Rough figures, taken from calculations and perturbed at random.

System: the Si$_{0.5}$Ge$_{0.5}$/Ge(001) interface containing F interstitials (1.55×10¹⁴ cm⁻²) (remark: the alloy is an ordered stand-in); functional: approximate r²SCAN; segregation energy (from the interior of Ge): about -0.3 eV.
Applied to As- or P-site Te at the In$_{0.5}$Ga$_{0.5}$P-on-GaAs(001) interface (1.56×10¹⁴ cm⁻²), approximate HSE gives the segregation energy (from the interior of GaAs) as about 0.0 eV.
Using approximate r²SCAN, we find that the segregation energy (from the interior of GaAs) for As- or P-site N at the In$_{0.5}$Ga$_{0.5}$P-on-GaAs(001) interface (0.78×10¹⁴ cm⁻²) is about -0.28 eV.
The approximate r²SCAN value of the segregation energy (from the interior of Si0.25Ge0.75) for Sb in place of Ge or Si at the interface of Ge on Si0.25Ge0.75(001) (0.79×10¹⁴ per cm²) (remark: the alloy is an ordered stand-in) is about 0.0 eV.
When Li as an interstitial at the interface of Ge on Si(111) (1.95×10¹⁴ per cm²) is treated with approximate HSE, the segregation energy (from the interior of Si) is 0.1 eV.
Within the approximate r²SCAN approximation, the segregation energy (from the interior of Si) for S substituting for Ge or Si at the Si$_{0.5}$Ge$_{0.5}$/Si(110) heterointerface (1.19×10¹⁴ cm⁻²) (remark: the alloy is an ordered stand-in) takes the value about -0.13 eV.
Our approximate HSE estimate of the segregation energy (from the interior of Si) for the Si$_{0.75}$Ge$_{0.25}$/Si(001) interface containing Na interstitials (1.69×10¹⁴ cm⁻²) (remark: the alloy is an ordered stand-in) is about -0.14 eV.
